{"compound": "MgAs2", "space_group": "I4_122", "system": "Zn atom occupying an As lattice site", "method": "ML-HSE06", "remark": "further charges may be stable", "acceptor ionization energy (0/1-) [eV]": 1.07}
{"compound": "glassy Te-Ge-Sb-Se (29 at.% Ge, 19 at.% Sb and 4 at.% Se, balance Te)", "method": "ML-r²SCAN+rVV10", "remark": "a learned potential made the glass", "per-atom formation energy [eV atom⁻¹]": 0.03}
{"compound": "RaSrW2N4O2", "space_group": "Pc", "method": "ML-r²SCAN+U", "conduction-band effective mass [m₀]": 0.59}
{"compound": "LaTbGe2O7", "space_group": "Pnna", "system": "300 K", "method": "ML-r2SCAN", "κ_lat without phonon-isotope scattering [W/m-K]": 2.72}
{"compound": "Sr3Y3Hf6O19", "space_group": "Pnma", "system": "(100) surface plane, from the bulk band edges", "method": "ML-r2SCAN", "E_vac − E_VBM [eV]": 2.86}
{"compound": "SmLu7Te4O24", "space_group": "C2/c", "method": "ML-r2SCAN", "bulk modulus B [GPa]": 161}
{"compound": "BaAg2S2", "space_group": "I4/mmm", "method": "ML-r2SCAN", "remark": "without LO-TO splitting", "top zone-centre optical mode [1/cm]": 254}
{"compound": "Tm6YS8", "space_group": "P312", "method": "ML-r2SCAN", "electron-phonon resistivity at 300 K [μΩ cm]": 31.0}
{"compound": "Ca2Ir2Pt3", "space_group": "C2/m", "method": "ML-r2SCAN", "shear modulus G [GPa]": 62}
{"compound": "CsNb(PO4)2", "space_group": "C2/m", "method": "ML-r2SCAN", "conduction-band effective mass [m₀]": 1.67}
{"compound": "Ag3TaTe4", "space_group": "P-43m", "system": "native Te interstitial, at the allowed chemical potentials that minimize its formation energy", "method": "ML-r²SCAN+rVV10 with HSE06 band edges", "remark": "further charges may be stable", "defect formation energy with EF halfway between the VBM and CBM [eV]": 1.73}
{"compound": "R3m GeTe(11-20) on Fd-3m YIr2(110)", "method": "ML-r²SCAN+rVV10", "remark": "this method failed a lab check", "interfacial work of separation [J m⁻²]": 2.86}
{"compound": "trirutile-type Al2TeO6", "system": "(211) surface plane", "method": "ML-r2SCAN", "surface energy per unit area [J m⁻²]": 1.72}
{"compound": "Fr3LuSi2Se7", "space_group": "P6_3/mcm", "method": "ML-r2SCAN", "conduction-band effective mass [m₀]": 0.84}
{"compound": "indium phosphide/Al0.1875Ga0.8125As, coherently strained to (001)-oriented InP", "method": "ML-HSE06 + spin-orbit coupling", "remark": "this method failed a lab check", "conduction band lineup (Al0.1875Ga0.8125As measured from InP) [eV]": 0.06}
{"compound": "Nb3Al2RuO12", "space_group": "Immm", "method": "ML-r2SCAN", "valence-band hole effective mass [m₀]": 5.2}
{"compound": "Al2InGa6Te9As3", "space_group": "Pna2_1", "system": "vacant As site", "method": "ML-HSE06", "remark": "further charges may be stable", "acceptor ionization energy (0/1-) [eV]": 0.62}
{"compound": "tungsten (110)/rutile-structured germanium dioxide (110) interface", "method": "ML-r²SCAN+rVV10 with HSE06 band edges", "n-type Schottky barrier [eV]": 0.77}
{"compound": "LiAc3SiTe3", "space_group": "C2/m", "method": "ML-HSE06", "estimated band gap [eV]": 0.47}
{"compound": "Rb2SrCeS4", "space_group": "P2/m", "method": "ML-r²SCAN+rVV10", "valence-band hole effective mass [m₀]": 1.51}
{"compound": "Pt host with As solute at T = 750 K", "method": "ML-r2SCAN", "grain boundary segregation free energy [eV]": -0.68}
{"compound": "Sr4CaSb2P2O5", "space_group": "C2/m", "system": "(111) surface, from the bulk band edges", "method": "ML-r2SCAN", "E_vac − E_VBM [eV]": 3.16}
{"compound": "Mg2CuH18C28O18", "space_group": "P-3m1", "method": "ML-r²SCAN+rVV10", "valence-band hole effective mass [m₀]": 11.8}
{"compound": "Zr2Si3Se", "space_group": "Cmcm", "method": "ML-r2SCAN", "estimated band gap [eV]": 0.00}
{"compound": "WPd2InHf2", "space_group": "P6_3/mmc", "method": "ML-r2SCAN", "electron-phonon resistivity at 300 K [μΩ cm]": 50}
{"compound": "MgZrO3", "space_group": "R3c", "system": "(02-21) surface plane", "method": "ML-r2SCAN", "surface energy per unit area [J m⁻²]": 1.76}
{"compound": "YGa20Ge3Pt12", "space_group": "Imm2", "method": "ML-r2SCAN", "plasma frequency [eV]": 4.14}
{"compound": "Mo", "space_group": "Im-3m", "system": "dilute Sn solute", "method": "ML-r2SCAN", "ΔH_sol (elemental solute reference) [eV]": 0.58}
{"compound": "Sr20TiAg33Sb5Pt3", "space_group": "P6_3/mmc", "system": "(10-12) surface plane", "method": "ML-RPBE", "RPBE-calculated hydrogen adsorption energy ΔE_H* [eV]": -0.35}
{"compound": "Sc4Zr3S12", "space_group": "C2/m", "method": "ML-r²SCAN+rVV10", "estimated band gap [eV]": 1.26}
{"compound": "film of Fm-3m aluminum (110) on Pnnm ruthenium diarsenide (010)", "method": "ML-r²SCAN+rVV10 with HSE06 band edges", "remark": "this method failed a lab check", "n-type Schottky barrier [eV]": 0.01}
{"compound": "Te in Rh at 600 K", "method": "ML-r2SCAN", "grain boundary segregation free energy [eV]": -0.92}